According to ML-r2SCAN+rVV10 with HSE06 band edges, a TaB$_2$ (10$\bar{1}$1)/InGaN$_2$ (010) [wurtzite (10-10)] stack (remark: this method failed a lab check) has an n-type SBH of -0.13 eV. At the ML-r2SCAN+rVV10 with HSE06 band edges level, the BiCuS$_2$ (001)/WO$_3$ (001) heterointerface shows a valence band offset (BiCuS$_2$ relative to WO$_3$) of 1.58 eV. According to ML-r2SCAN+rVV10, I4/mmm La2BiO2(101) on P63/mmc Ti2AlC(0001) (remark: this method failed a lab check) has a work of interfacial separation of 2.38 J/m^2. At the ML-r2SCAN with HSE06 band edges level, Mg$_\text{Sr}$ in Mg$_3$Sr$_2$O$_5$ in C2/m, monoclinic (remark: further charges may be stable) shows a (0/1−) thermodynamic transition level above the valence band edge of 4.72 eV. According to ML-r2SCAN+rVV10, CsCo4Ge3 in P4/mmm has an estimated band gap E$_g$ of 0.00 eV. At the ML-r2SCAN+rVV10 level, SiO2–Ta2O5–Nb2O5 glass (81 mol% SiO2, 12.5 mol% Ta2O5, 6.5 mol% Nb2O5) (remark: a learned potential made the glass) shows a mass density of 3.55 g cm⁻³. At the ML-r2SCAN+rVV10 level, Ag$_3$Sn (100) on an AlN (0001)A substrate (remark: this method failed a lab check) shows a work of interfacial separation of 1.91 J/m^2. At the ML-r2SCAN+rVV10 level, the (0001) surface of RuIr$_5$ in P$\bar{3}$m1, trigonal shows a work function φ of 5.58 eV. At the ML-r2SCAN with HSE06's shift level, amorphous B$_{0.84}$Y$_{0.16}$O$_{0.249}$N$_{0.834}$ (remark: a learned potential made the glass; this method failed a lab check) shows an estimated Tauc gap of 4.24 eV. According to ML-DFT-HSE06, Ca10O(AsO4)6 in P-6 has an estimated band gap E$_g$ of 4.01 eV. At the ML-r2SCAN+rVV10 on a learned potential's paths level, vacancy-mediated barium self-diffusion in CuFe$_2$LiBa$_{12}$Sb$_5$ in Cmc2$_1$, orthorhombic (path: the easiest) shows an E$_m$ of 0.63 eV. According to ML-r2SCAN+rVV10, TaIrRuSe$_6$ in P222$_1$, orthorhombic has an electron effective mass m* of 1.24 m_e. At the ML-r2SCAN+U level, CrNiSbO$_6$ in P4$_2$nm, tetragonal shows an electron effective mass m* of 3.6 m_e. According to ML-r2SCAN+rVV10, IrCrS in F$\bar{4}$3m, cubic has a G-modulus of 59 GPa. According to ML-RPBE, the (131) surface of Hf$_3$TeN in C2/m, monoclinic has a hydrogen adsorption energy calculated with the RPBE functional of -0.62 eV. According to ML-DFT-PBEsol, GaZn$_2$Nb in P4/mmm, tetragonal has a bulk resistivity at room temperature of 7.2 uOhm cm. According to ML-DFT-r2SCAN, YAl2BiO6 in Pmn21 has an ion-clamped dielectric constant (r²SCAN) of 4.86. At the ML-DFT-r2SCAN level, amorphous Fe$_{83}$W$_3$B$_{14}$ (at.%) (remark: a learned potential made the glass) shows a mass density of 7.96 g cm⁻³. According to ML-DFT-HSE06, C$_4$As$_2$O$_{13}$ in C2/c, monoclinic has an estimated band gap E$_g$ of 5.80 eV. At the ML-r2SCAN+rVV10 level, tugarinovite-type MoO$_2$ (100) with a Pt (111) overlayer (remark: this method failed a lab check) shows a work of separation (WoS) of 1.72 J/m^2. According to ML-r2SCAN+rVV10, amorphous (SiO$_2$)$_{0.693}$(Ta$_2$O$_5$)$_{0.196}$(P$_2$O$_5$)$_{0.059}$(Li$_2$O)$_{0.052}$ (remark: a learned potential made the glass) has a mass density of 3.98 g cm⁻³. At the ML-r2SCAN+rVV10 level, AlYLaSb$_3$Se$_8$ in P2$_1$/m, monoclinic shows an electron effective mass m* of 0.44 m_e. According to ML-DFT-r2SCAN, MnBaS$_2$ in P4/nmm, tetragonal has a B$_0$ of 51.2 GPa. At the ML-DFT-r2SCAN level, ScMn$_9$Ge$_3$B$_4$Ru$_3$ in P6$_3$/mmc, hexagonal shows a G-modulus of 91 GPa.